Machine-learning estimates for possibly hypothetical materials (not calculations).

| Formula | Space group | System | Theory | Remark | Result |
|---|---|---|---|---|---|
| film of ZrIr3 on SiGe(110) | - | - | ML-r2SCAN with HSE06 band edges | this method failed a lab check | barrier height Φ_Bn 0.7 eV |
| Ba4Mn3NiF22 | I4/mmm, no. 139 | - | ML-r2SCAN+U | - | conduction-band effective mass 7 m0 |
| Ti4U5O | Immm, no. 71 | (001)-oriented surface | ML-DFT (r2SCAN) | - | E_surf 1.9 J m-2 |
| Ag4RuF7 | C2/m, no. 12 | - | ML-DFT (r2SCAN) | - | bare plasma frequency ω_pl 0.8 eV |
| β-Al0.75In0.5Ga0.75O3/β-Al1.25In0.5Ga0.25O3 heterojunction on a (−201) β-AlGaO3 substrate | - | - | an ML model of a dielectric-dependent hybrid+SOC | this method failed a lab check | conduction band offset ΔE_c (positive if lower in β-Al0.75In0.5Ga0.75O3) 0.4 eV |
| In0.125Al0.875As0.8125P0.1875/Si on GaAs(110) | - | - | ML-HSE06+SOC | this method failed a lab check | conduction band offset ΔE_c (positive if lower in In0.125Al0.875As0.8125P0.1875) -0.4 eV |
| Cs3K3Sm2Sb4 | P1, no. 1 | (-221)-oriented surface | ML-DFT (r2SCAN) | 4f levels left out | ionisation energy 2.5 eV |
| GaTiO3F | P4/m, no. 83 | (111)-oriented surface, from the bulk band edges | ML-hybrid DFT (HSE06) | - | ionisation energy 8.6 eV |